Estimates for ideal, clean interfaces

Ti(0001)/FeB-structured TiSi(110)
functional: ML-predicted r²SCAN+rVV10
remark: this method has passed no lab check, and failed one on pairs that react
work of separation: 3.85 J/m²

Os(0001)/antifluorite-structured Li₂O(110)
functional: ML-predicted r²SCAN+rVV10
remark: this method failed a lab check: a work of adhesion's change between two substrates
work of separation: 1.39 J/m²

Sr(111)/molybdenum disilicide-structured MoSi₂(001)
functional: ML-predicted r²SCAN+rVV10
remark: this method has passed no lab check, and failed one on pairs that react
work of separation: 2.23 J/m²

Fd-3m Si(110) on P-3m1 Er2O2Se(01-11)
functional: ML-predicted r²SCAN+rVV10
work of separation: 1.26 J/m²

YbSi₂(11-20) (P6/mmm)/LaPb₃(100) (Pm-3m)
functional: ML-predicted r²SCAN+rVV10
work of separation: 1.35 J/m²

InN(11-20) (P6₃mc)/BaSnO₃(110) (Pm-3m)
functional: ML-predicted r²SCAN+rVV10
work of separation: 1.53 J/m²

Ba₂ZnN₂(101) (I4/mmm)/RbYS₂(11-20) (R-3m)
functional: ML-predicted r²SCAN+rVV10
work of separation: 1.08 J/m²

V₂AlC(0001) (P6₃/mmc)/ThSe(100) (Fm-3m)
functional: ML-predicted r²SCAN+rVV10
work of separation: 2.5 J/m²

Al₃Sc(111)/Sr-terminated orthorhombic perovskite-structured SrZrO₃(010)
functional: ML-predicted r²SCAN+rVV10
remark: this method failed a lab check: a work of adhesion's change between two substrates
work of separation: 1.07 J/m²

Cu₂ZnSiTe₄(001) (I-42m)/Zn₂SnO₄(001) (Imma) [spinel (100)]
functional: ML-predicted r²SCAN+rVV10
work of separation: 0.98 J/m²

V₂AlC(10-10) (P6₃/mmc)/Pd₂B(010) (Pnnm)
functional: ML-predicted r²SCAN+rVV10
work of separation: 2.43 J/m²

I41/amd In2S3(001) on Pna21 MgGeN2(010)
functional: ML-predicted r²SCAN+rVV10
work of separation: 1.34 J/m²